Surrogate-model predictions

Q: What does estimated r2SCAN+rVV10 give for Pm-3n Nb3Pt(110) on C2/m Hf2Te(100)?
A: The work of separation is 2.92 J/m².

Task: estimate the estimated r2SCAN+rVV10 result for orthorhombic Nb$_{5}$B$_{6}$(010)/monoclinic ZrO$_{2}$(110) (remark: this method failed a lab check: work of separation).
Answer: work of separation 2.18 J/m²

Q: What does estimated r2SCAN+rVV10 give for fcc Ag(110)/orthorhombic Nb$_{2}$C(201)?
A: The work of separation is 2.62 J/m².

Q: What does estimated r2SCAN+rVV10 give for the CuPd(110)/Sc-ended ScB$_{2}$(0001) interface (remark: this method has passed no lab check, and failed one on pairs that react)?
A: The work of separation is 4.11 J/m².

Q: What does estimated r2SCAN+rVV10 give for cubic Ti$_{2}$C(110)/chalcopyrite CuAlTe$_{2}$(110) (remark: this method failed a lab check: work of separation)?
A: The work of separation is 3.09 J/m².

Task: estimate the estimated r2SCAN+rVV10 result for hexagonal Hf$_{2}$S(10-10)/cubic Si(111) (remark: this method failed a lab check: work of separation).
Answer: work of separation 2.32 J/m²

Task: estimate the estimated r2SCAN+rVV10 result for tetragonal TiAl(101)/C40 TaGe$_{2}$(0001).
Answer: work of separation 3.96 J/m²

Q: What does estimated r2SCAN+rVV10 give for hexagonal Be(0001)/cubic InSb(111)A (remark: this method failed a lab check: work of separation)?
A: The work of separation is 0.95 J/m².

Q: What does estimated r2SCAN+rVV10 give for trigonal Ti$_{2}$O(10-10)/orthorhombic ZrGe$_{2}$(001)?
A: The work of separation is 3.69 J/m².

Task: estimate the estimated r2SCAN+rVV10 result for monoclinic HgCdO$_{2}$(100)/orthorhombic InOF(011).
Answer: work of separation 1.18 J/m²

Q: What does estimated r2SCAN+rVV10 give for hexagonal Mg(0001)/rock-salt TbAs(100)?
A: The work of separation is 1.1 J/m².

Task: estimate the estimated r2SCAN+rVV10 result for Cmcm TaB(010) on P3121 IrGe4(10-11).
Answer: work of separation 3.94 J/m²

Task: estimate the estimated r2SCAN+rVV10 result for orthorhombic Y$_{4}$C$_{5}$(110)/cubic CdF$_{2}$(111) (remark: this method failed a lab check: work of separation).
Answer: work of separation 2.03 J/m²

Q: What does estimated r2SCAN+rVV10 give for orthorhombic LaRh(010)/trigonal ZrSe$_{2}$(0001) (remark: this method failed a lab check: work of separation)?
A: The work of separation is 1.15 J/m².

Task: estimate the estimated r2SCAN+rVV10 result for tetragonal Nb$_{3}$Si(100)/monoclinic BiVO$_{4}$(010) (remark: this method failed a lab check: work of separation).
Answer: work of separation 2.65 J/m²

Task: estimate the estimated r2SCAN+rVV10 result for CrB-type NiB(010)/bcc Ta(100).
Answer: work of separation 4.57 J/m²

Q: What does estimated r2SCAN+rVV10 give for tetragonal Ca$_{4}$As$_{2}$O(001)/cubic OsSi(100)?
A: The work of separation is 2.58 J/m².

Q: What does estimated r2SCAN+rVV10 give for the Ni(111)/Ta$_{2}$C(01−12) interface (remark: this method has passed no lab check, and failed one on pairs that react)?
A: The work of separation is 4.18 J/m².

Task: estimate the estimated r2SCAN+rVV10 result for Co(0001) on TiAl-ended Ti3AlC(111) (antiperovskite structure) (remark: this method has passed no lab check, and failed one on pairs that react).
Answer: work of separation 4.65 J/m²

Task: estimate the estimated r2SCAN+rVV10 result for tetragonal BaNb$_{4}$O$_{6}$(001)/monoclinic Ga$_{2}$O$_{3}$(100) (remark: this method failed a lab check: work of separation).
Answer: work of separation 1.7 J/m²

Q: What does estimated r2SCAN+rVV10 give for P42/mnm TiO2(110) on Pm-3m RbHgF3(110)?
A: The work of separation is 1.29 J/m².

Task: estimate the estimated r2SCAN+rVV10 result for R-3m KPrO2(10-14) on Pnma GdGaO3(001).
Answer: work of separation 1.1 J/m²

Task: estimate the estimated r2SCAN+rVV10 result for L12 HfIr$_{3}$(111)/orthorhombic Cu$_{3}$Sn(100).
Answer: work of separation 3.98 J/m²

Q: What does estimated r2SCAN+rVV10 give for orthorhombic PdSi(011)/orthorhombic PtSi(101)?
A: The work of separation is 2.37 J/m².